Compound & Symmetry & Case & Method & Remark & Result \\
\hline
orthorhombic RbTaWO$_{6}$ & Ima2, #46 & V$_\text{O}^{0}$ defect, at the O-rich extreme & ML-HSE06 & - & defect formation energy 5.1 eV \\
B$_{60}$N$_{30}$C$_{10}$ glass (1.743 g/cc) & - & - & ML-r²SCAN+rVV10 & a learned potential made the glass & Young's modulus E 141 GPa \\